# Values estimated by a neural network for materials that may not exist

Task: estimate the ML-HSE06+SOC result for the interface of GaAs with ZnS0.5Se0.4375Te0.0625 on GaAs(001).
Answer: estimated second layer's gap 2.4 eV

Q: What does ML-r²SCAN give for CaMg3Al2Pd4Pt2 (space group P-6m2, #187)?
A: The elastic constant (C44) is 33 GPa.

Task: estimate the ML-r²SCAN shifted to the HSE06 gap result for GaTiTaO6 (space group Pna21).
Answer: birefringence at long wavelengths 0.09

Q: What does ML-r²SCAN give for HfAl2Ta (space group P4/mmm, #123)?
A: The interband ε2 (1.25 eV) is 28.

Task: estimate the ML-r²SCAN+rVV10 shifted to the HSE06 gap result for YSeBr (space group P3m1, #156).
Answer: direct absorption at 589 nm 0 per μm

Task: estimate the ML-r²SCAN result for BaSr2Sb2O8 (space group R-3m, #166).
Answer: vibrational free energy (600 K) -94 meV/atom

Task: estimate the ML-r²SCAN with HSE06's shift result for Ge17.6Hf10.5Bi3.4Ti2.4O66.1 glass (remark: a learned potential made the glass; this method failed a lab check).
Answer: refractive index at 633 nm 1.93

Q: What does ML-r²SCAN give for Sr4AlSbO8 (space group P2, #3)?
A: The bulk over shear modulus is 1.8.